| Compound | Theory | Remark | Work of separation [J/m²] |
|---|---|---|---|
| KCl (100) [Fm-3m] on a Sr4P2O (001) [I4/mmm] substrate | ML-r²SCAN+rVV10 | this method failed a lab check | 0.46 |